Machine-learning estimates, not calculations

ML-predicted HSE06 gives the Ti_Al-Na_i pair in α-Al2O3 (remark: shallow levels aren't counted) a transition level above valence band (+1/0) of 5.46 eV.
ML-estimated HSE06 gives Li on Si's site next to interstitial Na in α-quartz SiO2 (P3221) (remark: shallow levels aren't counted) a 0/-1 thermodynamic level (from VBM) of 2.6 eV.
ML-predicted HSE06 predicts that a Cr_i interstitial beside Si at an O site in rutile TiO2 (remark: shallow levels aren't counted) has a ε(+8/+6) referenced to the valence band edge of 1.77 eV.
ML-predicted HSE06 predicts that Cl at a site normally held by Te paired with Br on the Te sublattice at nearest-neighbour distance in zinc-blende CdTe (remark: shallow levels aren't counted) has a (+2/0) level measured from the valence band maximum of 1.41 eV.
surrogate HSE06 gives the Mo-on-In substitution adjacent to F at a site normally held by P in zinc-blende InP (remark: shallow levels aren't counted) a ε(+3/+2) referenced to the valence band edge of 0.41 eV.
estimated HSE06 predicts that a complex of Sc at a site normally held by Ge and Ti substituting for Ge at nearest-neighbour separation in rutile GeO2 (remark: shallow levels aren't counted) has a +1/0 ionization level above the VBM of 0.16 eV.
ML-HSE06 predicts that interstitial Cu directly beside a single As atom replacing O in monoclinic HfO2 (remark: shallow levels aren't counted) has a ε(+7/+6) referenced to the valence band edge of 1.13 eV.
ML-estimated HSE06 gives the nearest-neighbour pair of the I-on-N substitution and Hf substituting for Al in wurtzite AlN (remark: shallow levels aren't counted) a ε(+2/+1) − E_V of 3.59 eV.
ML-predicted HSE06 gives the nearest-neighbour pair of the Mn_i defect and a single C atom replacing Ge in germanium (remark: shallow levels aren't counted) a transition level above valence band (+1/0) of 0.53 eV.
ML-estimated HSE06 predicts that Sb in place of one Zn atom next to a Be_i interstitial in crystalline InGaZnO4, with Ga and Zn ordered in rows (remark: shallow levels aren't counted) has a (+2/+1) level measured from the valence band maximum of 2.66 eV.
ML-estimated HSE06 predicts that tin at a silicon site paired with a chromium atom at an interstitial site in β-Si3N4 (remark: shallow levels aren't counted) has a ε(+2/+1) − E_V of 1.33 eV.
surrogate HSE06 gives the P-on-Ge substitution immediately neighbouring Ag occupying one Ge site in SiGe, ordered as zinc blende (the real alloy is random) (remark: shallow levels aren't counted) a transition level above valence band (+1/0) of 0.13 eV.
ML-estimated HSE06 gives the nearest-neighbour pair of Ba occupying one Zr site and one Cl atom in place of a host O atom in monoclinic ZrO2 (P21/c) (remark: shallow levels aren't counted) a ε(-1/-2) above the valence band maximum of 5.07 eV.
ML-predicted HSE06 gives substitutional Al on the Si site with one Hf atom in place of a host C atom as its nearest neighbour in 4H-SiC (remark: shallow levels aren't counted) a (0/-1) level measured from the valence band maximum of 2.24 eV.
estimated HSE06 predicts that a complex of substitutional phosphorus on the carbon sublattice and interstitial cobalt in C (Fd-3m) (remark: shallow levels aren't counted) has a transition level above valence band (0/-1) of 5.11 eV.
estimated HSE06 predicts that P on Zn's site next to interstitial Co in sphalerite ZnSe (remark: shallow levels aren't counted) has a +2/+1 level, VBM-referenced of 1.14 eV.